At the ML-r²SCAN level, the (210) surface of V4Cr2InCd (P-4m2) shows a surface energy of 1.82 J/m2. At the ML-r2SCAN+rVV10 with HSE06 band edges level, monolayer MoS2 on Pt(100) (remark: this method failed a lab check) shows a φ$_{Bn}$ of 0.91 eV.